# Learned estimates of DFT results for real and hypothetical materials

At the ML-r2SCAN level, TaGaPt<sub>2</sub> (P4/mmm, no. 123) shows a S-wave velocity V<sub>S</sub> of 2.07 km/s. At the ML-r2SCAN+rVV10 level, Mg<sub>2</sub>As<sub>3</sub>Pb<sub>11</sub>S<sub>19</sub> (Pnma, no. 62) shows a S-wave velocity V<sub>S</sub> of 1.81 km/s. At the ML-r2SCAN level, Ti<sub>4</sub>Bi<sub>3</sub>Mo<sub>18</sub>S<sub>26</sub> (R3m, no. 160) shows a S-wave velocity V<sub>S</sub> of 2.50 km/s. According to ML-r2SCAN+rVV10, Y<sub>6</sub>IrAg<sub>5</sub> (C2/m, no. 12) has a S-wave velocity V<sub>S</sub> of 1.93 km/s. According to ML-r2SCAN, Ag<sub>3</sub>In<sub>8</sub>Ga (C2, no. 5) has a S-wave velocity V<sub>S</sub> of 1.34 km/s. At the ML-r2SCAN level, TaMnCo2 (Fm-3m) shows a S-wave velocity V<sub>S</sub> of 3.02 km/s. According to ML-r2SCAN, Na<sub>3</sub>BiPu<sub>2</sub>S<sub>6</sub> (C2/m, no. 12) has a S-wave velocity V<sub>S</sub> of 2.17 km/s. At the ML-r2SCAN+rVV10 level, SrPuSbSe<sub>3</sub> (P2<sub>1</sub>/m, no. 11) shows a S-wave velocity V<sub>S</sub> of 1.87 km/s. According to ML-r2SCAN+rVV10, LaScGa<sub>2</sub>HgS<sub>7</sub> (R3, no. 146) has a S-wave velocity V<sub>S</sub> of 2.15 km/s. At the ML-r2SCAN level, La<sub>7</sub>Rh<sub>2</sub>Ge<sub>2</sub> (Imm2, no. 44) shows a S-wave velocity V<sub>S</sub> of 1.52 km/s. According to ML-r2SCAN, NbAlGaCoMo<sub>4</sub> (Fm-3m, no. 225) has a S-wave velocity V<sub>S</sub> of 3.26 km/s. According to ML-r2SCAN, SrNp(PO<sub>4</sub>)<sub>2</sub> (P1, no. 1) has a S-wave velocity V<sub>S</sub> of 2.69 km/s. According to ML-r2SCAN, V<sub>3</sub>GaCr<sub>2</sub> (P4/mmm, no. 123) has a S-wave velocity V<sub>S</sub> of 3.38 km/s. According to ML-r2SCAN, Cr2CoB2 (Immm) has a S-wave velocity V<sub>S</sub> of 4.97 km/s. At the ML-r2SCAN level, W3Al (Immm) shows a S-wave velocity V<sub>S</sub> of 2.94 km/s. According to ML-r2SCAN, TiTlRe<sub>3</sub> (P-6, no. 174) has a S-wave velocity V<sub>S</sub> of 2.13 km/s. At the ML-r2SCAN level, Y<sub>2</sub>GeS (I-42d, no. 122) shows a S-wave velocity V<sub>S</sub> of 3.10 km/s. At the ML-r2SCAN level, Fe<sub>3</sub>As<sub>3</sub>Ru<sub>2</sub>Se<sub>7</sub> (Pmma, no. 51) shows a S-wave velocity V<sub>S</sub> of 3.33 km/s. At the ML-r2SCAN level, ScCu<sub>5</sub>Al<sub>2</sub> (P4/mmm, no. 123) shows a S-wave velocity V<sub>S</sub> of 2.82 km/s. According to ML-r2SCAN, Ba3Sc2Bi2As4O19 (P-1) has a S-wave velocity V<sub>S</sub> of 2.48 km/s. At the ML-r2SCAN+rVV10 level, K<sub>3</sub>La<sub>2</sub>NpS<sub>6</sub> (C2/m, no. 12) shows a S-wave velocity V<sub>S</sub> of 2.53 km/s. At the ML-r2SCAN+rVV10 level, BaCaMgAs<sub>2</sub> (Cmc2<sub>1</sub>, no. 36) shows a S-wave velocity V<sub>S</sub> of 2.66 km/s. According to ML-r2SCAN, Sc<sub>6</sub>Ni<sub>16</sub>Si<sub>7</sub> G-phase has a S-wave velocity V<sub>S</sub> of 3.81 km/s. According to ML-r2SCAN, Ba2CaCu3O6 (P4/mmm) has a S-wave velocity V<sub>S</sub> of 2.76 km/s.